Output of a DFT surrogate for real and hypothetical materials (not calculations):

* Si32Ca32Hf21Cu15 metallic glass: ML-DFT-r2SCAN (remark: a learned potential made the glass) formation energy -0.25 eV/atom
* a-ZrO2-TiO2-La2O3 (35.6 mol% TiO2 and 14.9 mol% La2O3, balance ZrO2): ML-r²SCAN+rVV10 (remark: a learned potential made the glass) formation energy -3.62 eV/atom
* a-SiO2-B2O3-Ta2O5 (21 mol% B2O3 and 18.9 mol% Ta2O5, balance SiO2): ML-r²SCAN+rVV10 (remark: a learned potential made the glass) formation energy -2.84 eV/atom
* a-ZrO2-TiO2-Sc2O3-CaO (37 mol% TiO2, 8.5 mol% CaO and 5.8 mol% Sc2O3, balance ZrO2): ML-r²SCAN+rVV10 (remark: a learned potential made the glass) formation energy -3.55 eV/atom
* a-S86Ag11Ga3: ML-r²SCAN+rVV10 (remark: a learned potential made the glass) formation energy 0.08 eV/atom
* a-ZnO-WO3-In2O3 (44.7 mol% WO3 and 6.4 mol% In2O3, balance ZnO): ML-r²SCAN+rVV10 (remark: a learned potential made the glass) formation energy -2.01 eV/atom
* a-Te75Sb13Mg12: ML-r²SCAN+rVV10 (remark: a learned potential made the glass) formation energy -0.10 eV/atom
* a-ZnO-P2O5-In2O3-Sc2O3 (11.3 mol% P2O5, 8.8 mol% In2O3 and 5.7 mol% Sc2O3, balance ZnO): ML-r²SCAN+rVV10 (remark: a learned potential made the glass) formation energy -2.10 eV/atom
* amorphous Sn54Al30Ga9Zn7 oxide: ML-r²SCAN+rVV10 (remark: a learned potential made the glass) formation energy -2.15 eV/atom
* a-Ge40Te23Sb23La14: ML-r²SCAN+rVV10 (remark: a learned potential made the glass) formation energy -0.26 eV/atom
* a-Zn0.41Zr0.38Ba0.21OxNy (N/(N+O) = 0.28): ML-r²SCAN+rVV10 (remark: a learned potential made the glass) formation energy -2.35 eV/atom
* amorphous Ti76Co24 oxide: ML-r²SCAN+rVV10 (remark: a learned potential made the glass) formation energy -3.00 eV/atom
* a-Te56Sb22Ge22: ML-r²SCAN+rVV10 (remark: a learned potential made the glass) formation energy 0.04 eV/atom
* a-SiO2-B2O3-MgO (14.8 mol% MgO and 13.6 mol% B2O3, balance SiO2): ML-r²SCAN+rVV10 (remark: a learned potential made the glass) formation energy -2.86 eV/atom
* a-Se42S38Zn20: ML-r²SCAN+rVV10 (remark: a learned potential made the glass) formation energy -0.19 eV/atom
* amorphous Hf80La17Zr3 oxynitride with 58% N: ML-r²SCAN+rVV10 (remark: a learned potential made the glass) formation energy -2.55 eV/atom
* a-Se54Te30Ge16: ML-r²SCAN+rVV10 (remark: a learned potential made the glass) formation energy -0.04 eV/atom
* a-Nb43Se33Te14As10: ML-r²SCAN+rVV10 (remark: a learned potential made the glass) formation energy -0.53 eV/atom
* a-W49Y27N24: ML-DFT-r2SCAN (remark: a learned potential made the glass) formation energy -0.26 eV/atom
* Co62Fe22B16 metallic glass: ML-DFT-r2SCAN (remark: a learned potential made the glass) formation energy 0.03 eV/atom
* a-Hf0.79Bi0.21OxNy (N/(N+O) = 0.4): ML-r²SCAN+rVV10 (remark: a learned potential made the glass) formation energy -2.54 eV/atom
* amorphous Ge42Si38Se20: ML-r²SCAN+rVV10 (remark: a learned potential made the glass) formation energy 0.04 eV/atom
* a-HfO2-SiO2-La2O3 (41.6 mol% SiO2 and 12.4 mol% La2O3, balance HfO2): ML-r²SCAN+rVV10 (remark: a learned potential made the glass) formation energy -3.47 eV/atom
* a-Y0.5Zr0.5OxNy (N/(N+O) = 0.42): ML-r²SCAN+rVV10 (remark: a learned potential made the glass) formation energy -2.85 eV/atom
* a-Ga55Ge45: ML-r²SCAN+rVV10 (remark: a learned potential made the glass) formation energy 0.15 eV/atom
* Co54B28Hf12Ga6 metallic glass: ML-DFT-r2SCAN (remark: a learned potential made the glass) formation energy -0.17 eV/atom
* a-SiO2-TiO2-ZnO (20 mol% TiO2 and 11 mol% ZnO, balance SiO2): ML-r²SCAN+rVV10 (remark: a learned potential made the glass) formation energy -2.91 eV/atom
* a-Al0.51B0.49OxNy (N/(N+O) = 0.24): ML-r²SCAN+rVV10 (remark: a learned potential made the glass) formation energy -2.41 eV/atom
* a-Ga40S39Sb21: ML-r²SCAN+rVV10 (remark: a learned potential made the glass) formation energy -0.43 eV/atom
* amorphous Zn36B30Zr20Mg14 oxide: ML-r²SCAN+rVV10 (remark: a learned potential made the glass) formation energy -2.58 eV/atom
* a-Zn0.88In0.12O1.06: ML-r²SCAN+rVV10 (remark: a learned potential made the glass) formation energy -1.55 eV/atom
* a-Bi2O3-Nb2O5-Ta2O5-PbO (21.9 mol% Nb2O5, 9.5 mol% Ta2O5 and 9.5 mol% PbO, balance Bi2O3): ML-r²SCAN+rVV10 (remark: a learned potential made the glass) formation energy -1.99 eV/atom